Machine-learning estimates, not calculations

{"formula": "Pm-3m ZrIr3(100) on Fm-3m Pt(110)", "xc": "estimated r²SCAN+rVV10", "work of separation [J/m²]": 5.31}
{"formula": "P6/mmm CoSn(0001) on Pm-3m ScAl3(111)", "xc": "estimated r²SCAN+rVV10", "work of separation [J/m²]": 3.19}
{"formula": "trigonal CaMg2N2(0001)/trigonal Mg3Nb6O11(0001) interface", "xc": "estimated r²SCAN+rVV10", "work of separation [J/m²]": 1.41}
{"formula": "P-4m2 AlInP2(100) [zincblende (110)] on R-3m CuGaO2(01-12)", "xc": "estimated r²SCAN+rVV10", "work of separation [J/m²]": 0.97}